Machine-learning estimates for materials that may not exist (not first-principles results).

Compound, Symmetry, Case, Theory, Remark, Result
La5PdZn4, #123, -, ML-r2SCAN meta-GGA, -, vt 1.8 km s⁻¹
Sr10MgIn2Ga2Pd3, P-3m1, -, ML-r2SCAN meta-GGA, -, interband ε2 at 1.5 eV 14
Fe8O21, #2, -, ML-r2SCAN+U shifted to the HSE06 gap, -, maximum theoretical PV efficiency for a 0.5-micrometer-thick absorber (direct absorption only) 24 %
AgAlTe2, #49, -, ML-r2SCAN+rVV10, -, linear pressure coefficient of Eg -63 meV/GPa
SrMg14NiO16, #47, -, ML-r2SCAN+U shifted to the HSE06 gap, -, direct absorption edge (α = 10 μm⁻¹) 5.7 eV
Nb3C2Ir, P63/mmc, -, ML-r2SCAN meta-GGA, -, imaginary dielectric function ε2(633 nm) 30
Cd0.0625Mg0.9375Se0.5Te0.5/In0.0625Ga0.9375As0.3125Sb0.6875 on InAs(110), -, -, ML-HSE06 with spin–orbit coupling, -, predicted band gap Eg of In0.0625Ga0.9375As0.3125Sb0.6875 0.32 eV
C14H15FN2O2S, #2, -, ML-r2SCAN+rVV10, -, predicted minimum direct band gap with spin-orbit coupling 3.0 eV
Cs3(BF4)F2, Cmc21, -, ML-r2SCAN meta-GGA, -, r2SCAN band gap before spin-orbit correction 6.3 eV
a-ZnZrW (atomic ratio Zn:Zr:W = 77:16:7), -, -, ML-r2SCAN meta-GGA, a learned potential made the glass, mean nearest-neighbour bond distance 2.76 Å
Rh3Sn4, #166, -, ML-r2SCAN meta-GGA, -, interband ε2 at 0.5 eV 36
La2SbN, #129, -, ML-r2SCAN meta-GGA, -, root-mean-square Fermi velocity 2.7 ×10⁵ m/s
RbYI4, C2/c, -, ML-r2SCAN+rVV10 shifted to the HSE06 gap, -, maximum theoretical PV efficiency for a 0.5-micrometer-thick absorber (direct absorption only) 0 %
Ir5Si3, R-3m, -, ML-r2SCAN meta-GGA, -, volume per atom 14 Å³/atom
InTi3Pd12, #123, -, ML-r2SCAN meta-GGA, -, interband ε2 at 1.5 eV 55
CuNi2Al, #166, -, ML-r2SCAN meta-GGA, -, product of resistivity and mean free path 9 ×10⁻¹⁶ Ω m²
Y2AsO, #59, -, ML-r2SCAN meta-GGA, -, fraction of incident sunlight absorbed by an opaque specimen 68 %
YbNdMn2AlSi, #59, -, ML-r2SCAN meta-GGA, 4f moments left out, magnetic polarization J 0.00 T
Sr2ZnPtP2, #187, -, ML-r2SCAN meta-GGA, -, interband ε2 at 0.5 eV 11
V4CAs2In, P-3m1, -, ML-r2SCAN meta-GGA, -, root-mean-square Fermi velocity 2.2 ×10⁵ m/s
Y6BiAs4, #63, -, ML-r2SCAN+rVV10, -, volume-normalised absorption cross-section of a small spherical particle in water over 700–1350 nm 8.1 μm²/μm³
Sr2Se3S, #25, T = 300 K, ML-r2SCAN+rVV10, -, isochoric heat capacity Cv 1.4 MJ/(m³ K)
Sc8InSe3S4, #166, -, ML-r2SCAN meta-GGA, -, Re εr at 633 nm wavelength -3
Sr3Zn7Fe, P4/nmm, -, ML-r2SCAN meta-GGA, -, interband ε2 at 0.5 eV 76
Sr2Pt2MnIn3, Cm, -, ML-r2SCAN meta-GGA, -, width of the hyperbolic region 0.00 eV
Y4Cu2Si5, #10, -, ML-r2SCAN meta-GGA, -, theoretical density 4.9 g/cm³
Na2LiRhH4, #63, -, ML-r2SCAN meta-GGA, -, F_vib(298 K) 86 meV per atom
CrAlGe, #63, (001) surface, ML-r2SCAN meta-GGA, -, tensile surface stress τ averaged over in-plane directions 0.7 N/m
SnCl4·2H2O, Pbcn, -, ML-HSE06 hybrid DFT, -, double refraction 0.05
Lu2Ru2O7, #20, -, ML-HSE06 hybrid DFT, -, predicted minimum direct energy gap 1.6 eV
Mg3Cu7Si4, #12, "neutral vacant copper site (Vac_Cu), Cu-rich chemical potentials", ML-r2SCAN meta-GGA, -, defect formation energy (no ionic relaxation) 0.9 eV
C5H5BrP2, #14, -, ML-r2SCAN+rVV10 shifted to the HSE06 gap, -, birefringence value (Δn) at λ = 589 nm 0.3